Within ML-r²SCAN+rVV10, the (010) surface of Nd3InSe2 in Immm is found to have a work function of 3.37 eV. TaMn2Cu3Si6 in R3 was studied in ML-r2SCAN, where its shear modulus equals 86 GPa. The (11-24) face of AlNaPH in P63mc, #186 was studied in ML-r2SCAN, where its surface energy equals 0.74 J/m2. The Mg–La antisite pair in La5MgC6 in C2/m, #12 (charge: 0) was studied in ML-r2SCAN, where its energy to exchange two nearby atoms equals 1.86 eV.